Read every value below as a machine-learned estimate of what the stated method would give, not as a calculation or measurement. Some random noise has been added.

For the segregation energy (energy change on moving the dopant from inside the semiconductor to its most stable interface site) of one Ru atom in an interstitial position at the interface of Ge(111) with an overlayer of Hf5Si3 (remark: an idealized interface), surrogate r2SCAN yields -2.8 eV.
Within the surrogate HSE06 approximation, the neutral-pair binding energy (positive when the pair is more stable than its separate neutral parts) for Si3N4 with an extra Ti atom between lattice sites sitting right next to the Zr-on-Si substitution takes the value 0.47 eV.
Property: segregation energy (dopant energy at the best interface site minus that inside the semiconductor); system: Zr at an interstitial site at the Si(001) face beneath a layer of amorphous AlO1.29N0.14 (remark: an idealized interface; a learned potential made the glass); surrogate r2SCAN value: about -0.04 eV.
For the relaxed work of separation (cost per unit area of detaching the film, with the impurity on the more favourable face) of an overlayer of Rh(111) on MgO(110) (rock salt structure) with O at a coverage of 1/4 ML at the buried interface (remark: not checked against measurements), surrogate r2SCAN yields about 1.58 J/m².
Based on surrogate HSE06, the pair binding energy (energy of the isolated neutral defects minus that of the neutral pair) for substitutional Ba on the Cu site adjacent to Bi at a site normally held by O in Cu2O is estimated at 0.3 eV.
Surrogate HSE06 predicts the defect-defect binding energy for ZnO (P63mc) with the Pd_i defect sitting right next to an extra Pd atom between lattice sites (remark: all defects neutral) to be 1.77 eV.
The surrogate HSE06 pairwise binding energy for an extra Pd atom between lattice sites paired with F at a site normally held by P at nearest-neighbour distance in GaP (F-43m) (remark: all defects neutral) is 2.1 eV.
For the Cl interstitial paired with a substitutional O atom at nearest-neighbour distance in Si, the surrogate HSE06 neutral-pair binding energy (positive when the pair is more stable than its separate neutral parts) is 3.4 eV.
Estimated neutral-pair binding energy for Pd on the Ge sublattice adjacent to the Ag_i defect in GeO2 (P42/mnm) (surrogate HSE06): 2.83 eV.
With exchange and correlation described by surrogate r2SCAN+rVV10, the relaxed adhesion energy (work per area to split the interface, minimized over which surface keeps the impurity) for Cr(110) on fluorite-type ThO2(110) with a sheet density of 3.0e14 Si atoms per cm² between them (remark: this method failed a lab check: a work of adhesion's change between two substrates) is 2.0 J/m².
For a complex of an extra Pd atom on the monolayer and one H atom in place of a host S atom at nearest-neighbour separation in monolayer MoS2, the neutral complex binding energy at the surrogate HSE06 level of theory is 1.84 eV.
Turning to the Ni(001)/In2O3(110) (bixbyite structure) boundary decorated with a sheet density of 6.9e14 N atoms per cm² (remark: not checked against measurements), the surrogate r2SCAN relaxed work of separation amounts to 1.0 J/m².
For reference, the surrogate HSE06 interstitial detachment energy (cost of moving the added interstitial far from the cluster, all species neutral) for one H atom in an interstitial position bound to the vacancy-dopant cluster Zn3V in germanium is 2.1 eV.
In surrogate HSE06, the neutral-pair binding energy associated with a single Sc interstitial paired with an interstitial Ta atom at nearest-neighbour distance in wurtzite AlN is 1.0 eV.
The surrogate HSE06 prediction for the neutral-pair binding energy of the nearest-neighbour pair of Be on the Ge sublattice and Sr on the Ge sublattice in SiGe, ordered as zinc blende (the real alloy is random) is 1.3 eV.
